Estimates for ideal, clean interfaces

P-3m1 TiSe2(0001) on P-62m CaAgAs(0001); ML-estimated r2SCAN+rVV10 (remark: this method failed a lab check: work of separation); work of separation 0.82 J m-2
cubic LaCd(100)/trigonal CdAs₂O₆(101̄0); ML-estimated r2SCAN+rVV10 (remark: this method failed a lab check: work of separation); work of separation 5.04 J m-2
Ta(110)–Mo-ended SrMoO₃(001) (cubic perovskite structure) interface; ML-estimated r2SCAN+rVV10 (remark: this method has passed no lab check, and failed one on pairs that react); work of separation 3.68 J m-2
Ce(111)–MoN(0001) (δ-MoN structure) interface; ML-estimated r2SCAN+rVV10 (remark: this method has passed no lab check, and failed one on pairs that react); work of separation 4.15 J m-2
Fm-3m NbC(100) on F-43m BN(100); ML-estimated r2SCAN+rVV10 (remark: this method failed a lab check: work of separation); work of separation 1.93 J m-2
P63/mmc LaSeF(10-12) on P21/c As2S3(010); ML-estimated r2SCAN+rVV10; work of separation 0.48 J m-2
orthorhombic V₆Si₅(010)/cubic SrO(100); ML-estimated r2SCAN+rVV10 (remark: this method failed a lab check: work of separation); work of separation 1.25 J m-2
NaCl-type InTe(111)/orthorhombic SnS(100); ML-estimated r2SCAN+rVV10 (remark: this method failed a lab check: work of separation); work of separation 0.39 J m-2
ζ-Fe2N-type W₂C(010)/tetragonal Ir₃Si(101); ML-estimated r2SCAN+rVV10; work of separation 5.26 J m-2
Im-3m V(100) on P4/mmm BaNb4O6(001); ML-estimated r2SCAN+rVV10; work of separation 3.73 J m-2
Cmc21 Si2N2O(100) on P63/mmc K3P(0001); ML-estimated r2SCAN+rVV10; work of separation 1.55 J m-2
W(110)–InTaO₄(010) (wolframite structure) interface; ML-estimated r2SCAN+rVV10 (remark: this method failed a lab check: a work of adhesion's change between two substrates); work of separation 2.28 J m-2
D03 Fe₃Si(110)/cubic BeS(110); ML-estimated r2SCAN+rVV10 (remark: this method failed a lab check: work of separation); work of separation 1.24 J m-2
La(001)–TiSi(210) (FeB structure) interface; ML-estimated r2SCAN+rVV10 (remark: this method has passed no lab check, and failed one on pairs that react); work of separation 2.14 J m-2
Sr(001)–TaN(101̄0) (tungsten carbide structure) interface; ML-estimated r2SCAN+rVV10 (remark: this method has passed no lab check, and failed one on pairs that react); work of separation 1.89 J m-2
P63/mmc Zr(0001) on Fm-3m VH2(110); ML-estimated r2SCAN+rVV10; work of separation 3.36 J m-2
pyrite-type PdSb₂(110)/tetragonal WSi₂(001); ML-estimated r2SCAN+rVV10; work of separation 2.2 J m-2
cubic YIr₂(111)/monoclinic Pd₇Se₂(100); ML-estimated r2SCAN+rVV10; work of separation 3.95 J m-2
trigonal CaZn₂P₂(101̄1)/rhombohedral RbNdSe₂(101̄4); ML-estimated r2SCAN+rVV10; work of separation 0.51 J m-2
CuAu(101) on YVO4(110) (zircon structure); ML-estimated r2SCAN+rVV10 (remark: this method failed a lab check: a work of adhesion's change between two substrates); work of separation 0.61 J m-2
body-centered cubic Na(110)/rhombohedral TlBiTe₂(101̄4); ML-estimated r2SCAN+rVV10 (remark: this method failed a lab check: work of separation); work of separation 0.91 J m-2
cubic AlAs(110)/trigonal Si₃N₄(101̄0); ML-estimated r2SCAN+rVV10; work of separation 1.88 J m-2
tetragonal NbP(101)/orthorhombic BaMgF₄(010); ML-estimated r2SCAN+rVV10 (remark: this method failed a lab check: work of separation); work of separation 0.55 J m-2
cubic HfRu(100)/hexagonal VP(101̄0); ML-estimated r2SCAN+rVV10; work of separation 3.98 J m-2